ML-DFT-r2SCAN predicts that V4SiSb4(110) surface in I4/m, #87 has a vacuum work function of 4.6 eV. ML-DFT-r2SCAN predicts that Mg2PtGe(11-20) surface in P63/mmc, #194 has a vacuum work function of 4.1 eV. ML-DFT-r2SCAN gives Zr8C5N3(100) surface in C2, #5 a vacuum work function of 2.9 eV. ML-DFT-r2SCAN predicts that LaCo2(10-10) surface in P6/mmm, #191 has a vacuum work function of 3.0 eV. ML-DFT-r2SCAN predicts that Ba4Rh(110) surface in Cmce, #64 has a vacuum work function of 2.3 eV. ML-DFT-r2SCAN gives Lu2MgO(01-15) surface in R-3m, #166 a vacuum work function of 3.3 eV. ML-DFT-r2SCAN predicts that the (30-31) surface of CaAg3Al2 in P6/mmm has a vacuum work function of 3.8 eV. ML-DFT-r2SCAN predicts that BaFeGa(001) surface in P4/nmm, #129 has a vacuum work function of 2.1 eV.